Estimates, from a fitted model

# ML-estimated atomic volume [Å³ per atom]; ML-estimated linear expansion coefficient [ppm/K]; ML-estimated ΔH_f [eV atom⁻¹]; ML-estimated bulk modulus [gigapascals]
EuH<sub>2</sub>Si<sub>2</sub>O<sub>6</sub>, 11.93 10.6 -2.67 64
Au<sub>2</sub>AlCr<sub>3</sub>, 15.21 12.9 -0.12 139
Cu<sub>16</sub>Si<sub>7</sub>Ir<sub>6</sub>, 12.53 12.3 -0.28 181
HoPdSn<sub>0.97</sub>In<sub>0.03</sub>, 21.4 13.5 -0.97 101
GaBi<sub>2</sub>H<sub>15</sub>C<sub>5</sub>Cl<sub>4</sub>, 14.09 27.8 -0.21 10.9
Sr<sub>4</sub>LaB<sub>3</sub>O<sub>10</sub> (Cm), 14.19 9.4 -3.24 87
HoRh<sub>0.75</sub>Pd<sub>0.25</sub>In<sub>5</sub>, 22.4 15.6 -0.50 79
F<sub>7</sub>H<sub>6</sub>AgCl<sub>3</sub>N<sub>2</sub>, 12.79 30.3 -0.84 13.2